Estimates, from a fitted model

For each compound: ML-estimated atomic volume [Å³]; ML-estimated enthalpy of formation [eV/atom]
Th8H6Cl2CoN4, 16.8, -1.38
ThSb$_{4}$Mo, 25, -0.49
SrTh$_{2}$Te$_{5}$, 32, -1.57
CaU$_{0.2}$Mo$_{0.8}$O$_{4}$, 13.4, -2.78
Cl$_{2}$PbU$_{3}$, 25, -1.00
Na$_{2}$U$_{3}$MnO$_{11}$, 13.3, -2.97
U$_{3}$Cu$_{4}$Si$_{4}$, 16.7, -0.41
Tl2UF6 (P-62m, No. 189), 17.5, -3.07
PuVO, 14.7, -1.98
ErPo (P6$_{3}$/mmc, hexagonal), 30, -1.27
AmGe6N3Cl18, 28, -1.11
Gd4U6TcI, 26, -0.21
U2C6H8Cl8O5, 16.4, -1.10
UH4C3O11, 11.8, -1.66
ThBi$_{1.8}$Te$_{0.2}$, 31, -0.79
K6Na12U3SiO20, 15.3, -2.43
BaPo, 44, -1.78
Li2USnO6, 11.8, -2.62
UVSe$_{3}$, 22, -1.31
Th$_{9}$AlAs$_{13}$, 25, -1.41
RbUGaO6, 16.3, -2.60
Zn$_{0.97}$Cd$_{0.03}$UO$_{4}$, 13.0, -2.76
Cs3UTe5Mo5N5O2, 24, -0.92
U2LaCsO8, 16.8, -3.34
ThAl$_{2}$Ru$_{2}$, 17.9, -0.65
ThP$_{2}$H$_{4}$O$_{9}$, 11.4, -2.33
AlAu$_{2}$Th (Fm$\bar{3}$m, cubic), 21, -0.72
Cs$_{3}$UCu$_{4}$Se$_{6}$, 27, -0.98
Cs$_{3}$Np$_{3}$Ti$_{12}$Se$_{6}$O$_{26}$, 16.6, -2.88
NpMo$_{2}$Au$_{2}$, 18.5, -0.14
USiH$_{2}$P$_{2}$O$_{9}$, 12.6, -2.57
AlPo, 31, -0.32